Surrogate-model predictions

surrogate HSE06 predicts that Li on W's site next to Sn on W's site in 2H-WS2 (space group P63/mmc) has a binding energy (Fermi level at the conduction band's bottom) of -1.43 eV.
ML-predicted HSE06 gives one Si atom in place of a host As atom and the Y_B substitutional defect on neighbouring sites in cubic BAs (space group F-43m) a binding energy of the pair in charge state -1 of -0.05 eV.
ML-HSE06 gives a single Hf atom replacing Zn as a nearest neighbour of a single F interstitial in InGaZnO4 (space group P2/m) (an ordered alloy) a binding energy (attraction positive) for Hf_Zn(+2) + F_i(0) → Hf_Zn–F_i(+2) of 0.38 eV.
surrogate HSE06 gives the first-neighbour pair formed by a single H interstitial and Sc on the Mg sublattice in periclase (MgO) an energy gain upon Sc_Mg(+1) + H_i(+1) → Sc_Mg–H_i(+2) of -0.45 eV.
ML-predicted HSE06 gives As on O's site next to Zn on Al's site in corundum (Al2O3) a binding energy (attraction positive) for As_O(+3) + Zn_Al(0) → As_O–Zn_Al(+3) of 2.67 eV.
ML-predicted HSE06 gives manganese at a carbon site paired with the silicon vacancy in 4H-SiC (space group P63mc) a binding energy of the complex formed via Mn_C(0) + v_Si(-1) → Mn_C–v_Si(-1) of 5.22 eV.
ML-HSE06 predicts that substitutional Li on the Hf sublattice paired with an extra, interstitial Na atom in HfZrO4 (space group Pc) (an ordered alloy) has a complex binding energy, Li_Hf(-3) + Na_i(+1) → Li_Hf–Na_i(-2) of 1.56 eV.
estimated HSE06 gives Mg on Si's site next to Zr on Si's site in beta-Si3N4 a fixed-charge binding energy (q = -2) of 0.06 eV.
surrogate HSE06 predicts that an Al_Ga substitution paired with a V_In vacancy in CuAu-I ordered InGaAs2 (space group P-4m2) (an ordered alloy) has a binding energy of the pair in charge state 0 of 0.14 eV.
ML-predicted HSE06 predicts that N on P's site next to interstitial Cl in zinc-blende GaP has a binding energy with the Fermi level at the valence band's top of 0.74 eV.
ML-estimated HSE06 predicts that a single Sr atom replacing Al as a nearest neighbour of the As-on-N substitution in wurtzite AlN (space group P63mc) has a reaction energy gain for As_N(+2) + Sr_Al(+1) → As_N–Sr_Al(+3) of 2.38 eV.
ML-HSE06 gives a V_Ga vacancy beside indium at a gallium site in wurtzite GaN (space group P63mc) a reaction energy gain for In_Ga(0) + v_Ga(-3) → In_Ga–v_Ga(-3) of 0.09 eV.
surrogate HSE06 gives a complex of F in place of one O atom and a Sb_Ga substitution in β-Ga2O3 a binding energy (positive if they attract) (between neutral defects) of 0.44 eV.
ML-estimated HSE06 predicts that a single Mo atom replacing La as a nearest neighbour of the Sr_La substitutional defect in hexagonal La2O3 has a fixed-charge binding energy for Mo_La(+2) + Sr_La(-1) → Mo_La–Sr_La(+1) of 0.41 eV.
estimated HSE06 predicts that the B-on-Hf substitution and a single S atom replacing O on neighbouring sites in hafnon (HfSiO4) has a binding energy associated with B_Hf(-2) + S_O(0) → B_Hf–S_O(-2) of 1.81 eV.
ML-HSE06 gives the first-neighbour pair formed by the C interstitial and the C_i defect in SiGe, ordered as zinc blende (the real alloy is random) a complex binding energy with E_F at the conduction band's bottom of 2.13 eV.